{"compound": "TaHfYO6", "space_group": "Pna2_1", "method": "ML-HSE06", "estimated band gap [eV]": 5.84}
{"compound": "ZnAs2(100) (P2_1/c) covered by ZnCN2(110) (I-42d)", "method": "ML-r²SCAN+rVV10", "remark": "this method failed a lab check", "work of separation [J/m²]": 0.49}
{"compound": "β-Al0.75In0.5Ga0.75O3/β-Al0.5Ga1.5O3 heterojunction, pseudomorphic on β-AlGaO3(−201)", "method": "an ML model of a dielectric-dependent hybrid + spin-orbit coupling", "remark": "this method failed a lab check", "hole barrier from the first layer into the second [eV]": 0.40}
{"compound": "amorphous Si57Zr27Al16 oxide", "method": "ML-r2SCAN", "remark": "a learned potential made the glass", "static dielectric constant": 7.37}
{"compound": "CaZn3", "space_group": "Pmmn", "system": "(011) surface", "method": "ML-PBEsol", "work function [eV]": 3.27}
{"compound": "CdSnMo2O6", "space_group": "R3", "method": "ML-r²SCAN+U", "hole mass [m_e]": 5.2}
{"compound": "P4/nmm LaOBr(001) on I-42d AgGaS2(101), fit 2", "method": "ML-r²SCAN+rVV10 with HSE06 band edges", "valence offset (film less substrate) [eV]": -1.74}
{"compound": "C24H34O2S2", "space_group": "P-1", "system": "(01-1) face, from the bulk band edges", "method": "ML-r2SCAN", "ionization potential [eV]": 4.81}
{"compound": "AlIn7P8", "space_group": "F-43m", "system": "interstitial aluminum (Al_i) diffusion, ion charge: 3, path: the easiest", "method": "ML-r²SCAN on a learned potential's paths", "migration barrier [eV]": 1.57}
{"compound": "MnGe2Te2Rh", "space_group": "R-3m", "method": "ML-r2SCAN", "resistivity at 300 K [μΩ cm]": 80}
{"compound": "Cu2AgGeF8", "space_group": "P-1", "method": "ML-r2SCAN", "remark": "without LO-TO splitting", "top optical phonon [cm⁻¹]": 599}
{"compound": "BiK3Cl6", "space_group": "Cc", "method": "ML-r²SCAN+rVV10", "estimated band gap [eV]": 4.39}